ML-r²SCAN+rVV10 gives rock-salt LiH(100) deposited on fcc Au(110), fit 4 (remark: this method failed a lab check) an ideal work of separation of 1.23 J/m2.
ML-r²SCAN+rVV10 predicts that Hf2H3K2O5P [P21/c] (remark: without LO-TO splitting) has a highest Γ-point phonon frequency of 3117 cm-1.